Estimates for ideal, clean interfaces

{"compound": "KH(110) [Fm-3m] with a V3Ge(100) [Pm-3n] overlayer", "method": "ML-r2SCAN+rVV10", "remark": "this method failed a lab check: work of separation", "W_sep [J m⁻²]": 1.14}
{"compound": "MnIr(112) [P4/mmm] with a Rh(110) [Fm-3m] overlayer", "method": "ML-r2SCAN+rVV10", "W_sep [J m⁻²]": 5.77}
{"compound": "Hf2Te(001) [C2/m] with a TbZn(100) [Pm-3m] overlayer", "method": "ML-r2SCAN+rVV10", "W_sep [J m⁻²]": 1.99}
{"compound": "PrOI(001) [P4/nmm] with a Ge3N4(10-10) [P31c] overlayer", "method": "ML-r2SCAN+rVV10", "W_sep [J m⁻²]": 0.34}
{"compound": "Ca3SnO(110) [Pm-3m] with a CuS2(110) [Pa-3] overlayer", "method": "ML-r2SCAN+rVV10", "remark": "this method failed a lab check: work of separation", "W_sep [J m⁻²]": 2.25}
{"compound": "Na2S(111) [Fm-3m] with a CdTe(111)A [F-43m] overlayer", "method": "ML-r2SCAN+rVV10", "W_sep [J m⁻²]": 0.65}
{"compound": "ZrO2(11-1) [P2_1/c] with a Nb3Si2(100) [P4/mbm] overlayer", "method": "ML-r2SCAN+rVV10", "remark": "this method failed a lab check: work of separation", "W_sep [J m⁻²]": 2.07}
{"compound": "RbErO2(0001) [R-3m] with a Ta(111) [Im-3m] overlayer", "method": "ML-r2SCAN+rVV10", "remark": "this method failed a lab check: work of separation", "W_sep [J m⁻²]": 0.4}